A fitted model's guesses for materials that may not exist (not simulated directly):

Q: What does ML-r2SCAN+rVV10 give for AuFH₈N₄P₂S₂ (space group P1̄)?
A: The effective mass of holes is 2.1 m_e.

Task: estimate the ML-r2SCAN meta-GGA result for Ca2ZnN2 (space group I4/mmm).
Answer: effective mass of holes 0.9 m_e

Task: estimate the ML-r2SCAN meta-GGA result for F₅Rb₄Tl (space group I4).
Answer: effective mass of holes 2.5 m_e

Q: What does ML-r2SCAN+rVV10 give for Au₂BrCs₂IRb₂ (space group Cmcm)?
A: The effective mass of holes is 1.1 m_e.

Q: What does ML-r2SCAN+rVV10 give for CsLi₂Mg₄NaP₄ (space group F4̄3m)?
A: The effective mass of holes is 1.0 m_e.

Q: What does ML-r2SCAN+rVV10 give for C12H19Cl2N3OBi (space group P-1)?
A: The effective mass of holes is 8 m_e.

Q: What does ML-r2SCAN+rVV10 give for La₆PdS₈Se (space group R3̄m)?
A: The effective mass of holes is 1.8 m_e.

Task: estimate the ML-r2SCAN+rVV10 result for Cs₂O₂Se₂U (space group C2/m).
Answer: effective mass of holes 4 m_e